Surrogate-model predictions

GaP, mobile interstitial Ru carrying total charge +3, zinc-blende by ML-predicted r2SCAN -> migration barrier 1.51 eV
BeO [P63mc], In interstitial in charge state +3, wurtzite by estimated HSE06 -> migration barrier 1.71 eV
SnO2 [P42/mnm], W interstitial with charge +1, rutile by estimated HSE06 -> migration barrier 1.48 eV
La2O3, +2 state of Ag_int, hexagonal by ML-estimated r2SCAN -> migration barrier 1.12 eV
SiC [F-43m], Fe hopping via vacancies, 3C, on Si's site, paired with a vacancy of Si, charge +2 by ML-r2SCAN -> migration barrier 6 eV
Ta, Fe_Ta-V_Ta pair, bcc by ML-predicted r2SCAN -> hopping barrier for long-range diffusion 1.28 eV
bixbyite Sc2O3, W_i in charge state +1 by ML-HSE06 -> diffusion barrier 2.04 eV
Al2O3, -4 state of the Cu_Al-V_Al pair, corundum by ML-predicted r2SCAN -> migration enthalpy 2.28 eV
Al, Ni_Al + V_Al complex, fcc by ML-predicted r2SCAN -> diffusion barrier 0.87 eV
LaAlO3, N_i, q = -3, rhombohedral by ML-r2SCAN -> migration barrier 1.71 eV
HfSiO4, interstitial N [-1], zircon-type by ML-predicted HSE06 -> rate-limiting migration barrier 1.37 eV
Si, Cl interstitial, q = -1, diamond-cubic by ML-r2SCAN -> migration energy 1.16 eV
C [Fd-3m], Hf in interstitial configuration carrying total charge +4, diamond-cubic by estimated r2SCAN -> hopping barrier for long-range diffusion 2.73 eV
orthorhombic Si2N2O, C on interstitial sites in the -2 charge state by surrogate r2SCAN -> migration barrier 1.9 eV
YOF, Cr(i) with charge 0, rhombohedral by ML-estimated r2SCAN -> rate-limiting migration barrier 1.79 eV
ZrO2, 0 state of the interstitial Cr atom, monoclinic by ML-HSE06 -> diffusion barrier 2.42 eV